LaMo2SbO9 (space group C2/c) was studied in ML-r²SCAN (remark: without LO-TO splitting), where its top optical phonon equals 975 cm-1.

InRh2Sc6 (space group Immm) was studied in ML-r²SCAN, where its predicted band gap equals 0.0 eV.

MnRbO2 (space group P-1) was studied in ML-PBEsol+U, where its static permittivity equals 10.

Within ML-r2SCAN+D3, Ga–As–S glass (9 at.% Ga, 41 at.% As and 50 at.% S) (remark: a learned potential made the glass) is found to have a predicted gap without tail states of 1.7 eV.

Within ML-HSE, the MoMgO4 (001) surface (space group I4_1/a) (from the bulk band edges) is found to have an ionization energy of 8.9 eV.

FeRu6Sn14 (space group Im-3m) was studied in ML-r²SCAN, where its shear modulus equals 47 GPa.

the Td-MoTe2–monolayer MoSi2N4 interface was studied in ML-r2SCAN+rVV10, where its unrelaxed work of separation equals 0.3 J/m².

GaTiCeSr3S9 (space group P4_2) was studied in ML-r2SCAN+rVV10, where its energy of formation equals -1.8 eV/atom.

the CrMgO4 (011) surface (space group Cmcm) (from the bulk band edges) was studied in ML-HSE, where its ionization energy equals 9.3 eV.

Within ML-r²SCAN, the Hf2CdBaO6 (11-1) surface (space group P-1) is found to have an ionization energy of 5.7 eV.

Within ML-HSE06+SOC, the In0.0625Al0.125Ga0.8125As–In0.25Ga0.75As0.6875P0.3125 heterointerface, coherently strained to (001)-oriented InP (remark: this method failed a lab check) is found to have a hole barrier from the first layer into the second of 0.1 eV.

Mn5Si3 (space group I4/mcm) was studied in ML-r²SCAN, where its bulk modulus equals 129 GPa.

Within ML-r2SCAN+rVV10, monolayer WSi2N4 on In(101) is found to have a unrelaxed work of separation of 0.3 J/m².

The (011) surface of Ba7Al4Sb9 (space group Pmmn) was studied in ML-r²SCAN, where its work function equals 3.5 eV.

the Zr3BiN2 (10-12) surface (space group P6_3/mmc) was studied in ML-DFT-LDA, where its surface energy equals 1.4 J/m2.

Se30H28Cu2N6Ca12 (space group P-1) was studied in ML-r2SCAN+rVV10, where its hole mass equals 4 m_e.

Within ML-r2SCAN with HSE06's shift, amorphous Si39Hf30Y31 oxynitride with 24% N (remark: a learned potential made the glass; this method failed a lab check) is found to have a predicted Tauc gap of 4.4 eV.

Within ML-r2SCAN with HSE06 band edges, germanium(001) with a Pt5Ga3 overlayer (remark: this method failed a lab check) is found to have an electron barrier of 0.6 eV.

A V_O center in β-CdC2O4 (at the defect's most favorable μ limit) was studied in ML-r2SCAN with HSE06 band edges (remark: further charges may be stable), where its formation energy with Fermi level in mid gap equals 2.3 eV.

Within ML-r2SCAN+rVV10, the GaTl3Te3 (110) surface (space group P-1) is found to have a surface energy of 0.2 J/m2.

P2MoNi (space group Fm-3m) was studied in ML-r²SCAN, where its bulk modulus equals 200 GPa.

AgNbO3/Ca0.5Pb0.5Hf0.5Ti0.5O3 on PbTiO3(001) was studied in an ML model of a dielectric-dependent hybrid+SOC (remark: this method failed a lab check), where its electron barrier from the first layer into the second equals 1.4 eV.

Within ML-r2SCAN+rVV10 with HSE06 band edges, Pt(001) on TiO2(110) (rutile structure) is found to have an electron barrier of 0.7 eV.

ZrI2 (space group P-1) was studied in ML-r2SCAN+rVV10, where its mean electron mass equals 2.6 m_e.

Hf2Si on 6H-SiC(0001) was studied in ML-r²SCAN, where its interface energy equals 1.7 J/m².

Within ML-r²SCAN, the amorphous hafnium oxide/Ba3Ir interface (remark: a learned potential made the glass) is found to have a unrelaxed work of separation of 2.2 J/m².

Within ML-r2SCAN+rVV10, lanthanum aluminum tantalum oxide glass (Al/(La+Al+Ta) = 0.15, Ta/(La+Al+Ta) = 0.14) (remark: a learned potential made the glass) is found to have a Young's modulus of 86 GPa.

the Ga3AlCa2O8 (001) surface (space group P-1) was studied in ML-r²SCAN, where its ionization energy equals 6.0 eV.

C5H4O2N2 (space group P2_1/m) was studied in ML-r2SCAN+rVV10, where its hole mass equals 4 m_e.

iridium trifluoride (10-11) deposited on InGaP2(112) [zincblende (110)] was studied in ML-r2SCAN+rVV10 with HSE06 band edges, where its valence offset (film less substrate) equals -0.6 eV.

Within ML-HSE, the Sm3PrS6 (001) surface (space group P2_1/m) (from the bulk band edges) (remark: 4f levels left out) is found to have an ionization energy of 5.4 eV.

Pu4NaS5 (space group I4/m) was studied in ML-r2SCAN+U, where its shear modulus equals 40 GPa.